According to ML-r2SCAN+U, Ag2ScNpO6 (C2/m) has an electron band mass of 15.5 m_0.

According to an ML model of a dielectric-dependent hybrid+SOC, the PbSnO3/Ba0.5Pb0.5SnO3 heterojunction on a (001) PbHfO3 substrate (remark: this method failed a lab check) has a valence-band offset (PbSnO3 minus Ba0.5Pb0.5SnO3) of 0.58 eV.

At the ML-r2SCAN+rVV10 level, Sr6Ge3Bi11Pd12 (P-3) shows a ħω_p of 2.95 eV.

At the ML-r2SCAN with hybrid band edges level, an a-Sc0.9Al0.1Te1.5/4H-SiC stack (remark: a learned potential made the glass; this method failed a lab check) shows a conduction band offset (Sc0.9Al0.1Te1.5 minus 4H-SiC) of 0.33 eV.

At the ML-r2SCAN level, dititanium carbide (I4_1/amd) shows a mean linear CTE at 300 K of 4.9 ppm/K.

At the ML-r2SCAN level, Sc4AlGa3Pd3Au2 (R-3m) shows a ħω_p of 3.70 eV.

According to ML-r2SCAN with HSE06 band edges, a native oxygen interstitial (O_i) in C10H8ClN3O4 (P-1) (in the growth limit that most favours this defect) (remark: further charges may be stable) has a formation energy ΔE_f with the Fermi level at the center of the bandgap of 1.43 eV.

At the ML-r2SCAN+rVV10 level, the Mg_Cd + Cd_Mg antisite pair in MgZnCd2S4 (C2/m) (charge: 0) shows a ΔE for site exchange of a nearby atom pair of -0.16 eV.

According to ML-r2SCAN, the neutral tantalum vacancy (V_Ta) in aluminum tantalate (C2/m) (tantalum chemical potential at its upper limit) has an E_f of 15.78 eV.

According to ML-r2SCAN, NbPd3 on top of InAlAs2(001) has an interfacial energy σ of 0.51 J/m2.

According to ML-r2SCAN+rVV10, a neutral La vacancy in BaLa2S4 (Pnma) (La-rich) has an E_f of 9.41 eV.

According to ML-r2SCAN, the Al3ScN4 (01-15) surface (R-3m) has an E_surf of 2.00 J/m2.

According to ML-r2SCAN, Cu4Ag2Sn3Pb6Au6 (Pm) has a ħω_p of 4.89 eV.

At the ML-r2SCAN level, In2Pd3Bi2 (R3m) shows a ħω_p of 4.82 eV.

According to ML-r2SCAN, the In_Sn + Sn_In antisite pair in In3SnF6 (P4/nbm) (charge: 0) has a ΔE for site exchange of a nearby atom pair of 0.46 eV.

According to ML-r2SCAN with HSE06 band edges, substitutional B on the Dy site in Dy$_2$O$_3$ (Ia$\bar{3}$) (remark: further charges may be stable; 4f levels left out) has an acceptor ionization energy (0/−) of 4.99 eV.

At the ML-HSE06+SOC level, the In0.1875Al0.125Ga0.6875As0.5P0.5/Hg0.3125Zn0.6875S0.4375Te0.5625 heterojunction on a (001) Zn0.875Cd0.125Se substrate (remark: this method failed a lab check) shows a valence-band offset (In0.1875Al0.125Ga0.6875As0.5P0.5 minus Hg0.3125Zn0.6875S0.4375Te0.5625) of -0.20 eV.

According to ML-r2SCAN+rVV10 with HSE06 band edges, monolayer TiS3 on ZrSiSe (remark: this method failed a lab check) has a Schottky barrier Φ_n of 0.35 eV.

According to ML-r2SCAN+rVV10, NbP(001) on top of Cu(100), lattice match 4 (remark: this method failed a lab check) has a work of separation of 3.74 J/m2.

At the ML-HSE06+SOC level, InP/AlAs0.6875P0.3125 on AlAs0.375Sb0.625(001) (remark: this method failed a lab check) shows a conduction-band offset (AlAs0.6875P0.3125 minus InP) of 0.19 eV.

At the ML-r2SCAN with HSE06 band edges level, Hf2Cu on top of c-BN(110) (remark: this method failed a lab check) shows a Schottky barrier Φ_n of 3.25 eV.

At the ML-r2SCAN+rVV10 level, BaPdBi2 (Cmmm) shows an E_f of -0.73 eV atom⁻¹.

According to ML-r2SCAN, the MnRh6SiAs3 (0001) surface (P-6m2) has a WF of 4.50 eV.

At the ML-HSE06 level, Na2ZnO2 (P2_1/c) shows an estimated VBM–CBM gap of 3.10 eV.

According to ML-r2SCAN, AuHf/a-SiO2 (remark: a learned potential made the glass; this method failed a lab check) has a Φ_m,eff of 3.99 eV.

At the ML-r2SCAN with hybrid band edges level, amorphous Lu1O1.29N0.14 on 4H-SiC (remark: a learned potential made the glass; this method failed a lab check) shows a conduction band offset (Lu1O1.29N0.14 minus 4H-SiC) of -0.09 eV.

At the ML-r2SCAN level, Hf2TiV (P4/mmm) shows an estimated VBM–CBM gap of 0.00 eV.

According to ML-r2SCAN, Ti12B2C3N2 (P3m1) has an estimated VBM–CBM gap of 0.00 eV.

According to ML-r2SCAN, amorphous Ta0.85Bi0.15O2.35 (remark: a learned potential made the glass) has a static dielectric constant of 20.9.

According to ML-r2SCAN, quasi-harmonic to first order, Ta3Ir4Pd (P4/mmm) has a direction-averaged linear expansion coefficient α_L(300 K) computed with the r2SCAN functional of 7.1 ppm/K.

At the ML-r2SCAN level, the a-SiO2/a-HfO2 interface with Ba–Yb oxide interlayer (cation ratio 50:50, total cation dose 10.9×10¹⁴ cm⁻²) (remark: a learned potential made the glass; this method failed a lab check; the HfO2 is largely crystalline) shows a ΔV_th of -0.917 V.

According to ML-HSE06, the Fr3RhF6 (331) surface (Fm-3m) (from the bulk band edges) has an ionization potential of 5.59 eV.